Machine-learning estimates, not calculations

| Crystal | Space group | System | Method | Remark | Result |
|---|---|---|---|---|---|
| m-HfO2 | - | nearest-neighbor pair of a N interstitial and an extra, interstitial Fe atom | surrogate HSE06 | shallow levels aren't counted | +6/+5 level relative to the VBM 0.37 eV |
| diamond cubic Si | Fd-3m | Ag_Si-Bi_Si complex | ML-predicted HSE06 | shallow levels aren't counted | E(+1/0) − E_VBM 0.33 eV |
| 3C-SiC | - | Pt on the Si site beside an As atom occupying a C site | ML-predicted HSE06 | - | neutral-state association energy 2.06 eV |
| wurtzite AlN | P63mc | interstitial Co next to interstitial Li | ML-HSE06 | shallow levels aren't counted | +1/0 charge-state transition energy above the VBM 4.45 eV |
| β-Ga2O3 | - | complex of a W_Ga substitution and an extra, interstitial Ni atom | ML-estimated HSE06 | - | binding energy (positive if they attract) (W_Ga(0) + Ni_i(0) → W_Ga–Ni_i(0)) 0.4 eV |
| low quartz (SiO2) | - | nearest-neighbour configuration of one Li atom in an interstitial position and a single Na interstitial | surrogate HSE06 | - | energy gain upon Li_i(+1) + Na_i(+1) → Li_i–Na_i(+2) -1.1 eV |
| α-Al2O3 | - | one Zn atom in place of a host Al atom in the first coordination shell of one Si atom in place of a host O atom | ML-HSE06 | - | binding energy (positive if they attract) (Si_O(+2) + Zn_Al(-1) → Si_O–Zn_Al(+1)) 1.75 eV |
| zinc-blende InP | - | interstitially diffusing I with charge +1 | estimated r2SCAN | - | migration barrier 1.05 eV |